# Properties predicted by machine learning for possibly hypothetical materials

RuAsO4 (space group #109) / ML-r²SCAN / elastic constant C13 154 GPa
P10H24CdCl2N4S2 (space group #2) / ML-r²SCAN+rVV10 / elastic constant C13 9 GPa
LaMn2Sn2 (space group I4/mmm) / ML-r²SCAN / elastic constant C13 45 GPa
MgTa2Ir3 (space group #123) / ML-r²SCAN / elastic constant C13 172 GPa
Ta4Os5Rh (space group #123) / ML-r²SCAN / elastic constant C13 230 GPa
Cu3O2(NdO3) (space group P21/c) / ML-r²SCAN / elastic constant C13 103 GPa
Mg2AgGa3 (space group #63) / ML-r²SCAN / elastic constant C13 49 GPa
Ti12Ga4MoC (space group #2) / ML-r²SCAN / elastic constant C13 76 GPa
LiAsO4 (space group #15) / ML-r²SCAN / elastic constant C13 17 GPa
Gd2InAlO6 (space group P21/c) / ML-r²SCAN / elastic constant C13 134 GPa
Sr2RuAlTe5 (space group #36) / ML-r²SCAN+rVV10 / elastic constant C13 28 GPa
Sr2Mg3Cu5Mo5Cl30 (space group #139) / ML-r²SCAN / elastic constant C13 20 GPa